Learned estimates of DFT results for possibly hypothetical materials (not first-principles results):

When a (1 1 1̄)-oriented surface of Ce₃Sb₂N₂ in C2/m, #12 is calculated with ML-r2SCAN meta-GGA, the surface energy is 0.72 J/m².